Approximate values from a learned model for real and hypothetical materials (not first-principles results).

compound  method  remark  conduction band offset of In0.8125Al0.1875As0.6875Sb0.3125 with respect to Al0.0625Ga0.9375Sb [eV]
junction between Ga0.9375Al0.0625Sb and In0.8125Al0.1875As0.6875Sb0.3125, coherently strained to (001)-oriented GaSb  ML-HSE06 + SOC  this method failed a lab check  -0.59